Machine-learning estimates, not calculations

We ran estimated r²SCAN+rVV10 on Pm-3m CoAl(110) on Pm-3m CsCl(100) (remark: this method failed a lab check: work of separation) and found that its work of separation is 0.4 J/m².
We ran estimated r²SCAN+rVV10 on cubic PdCu3(110) on top of tetragonal CuGaS2(110) (remark: this method failed a lab check: work of separation) and found that its work of separation is 1.8 J/m².
When Fm-3m TaN(100) on Fm-3m SnTe(110) is calculated with estimated r²SCAN+rVV10 (remark: this method failed a lab check: work of separation), the work of separation is 1.1 J/m².
When anti-ThCr2Si2-type Gd2BiO2(001) on top of C49 ZrSi2(010) is calculated with estimated r²SCAN+rVV10, the work of separation is 2.7 J/m².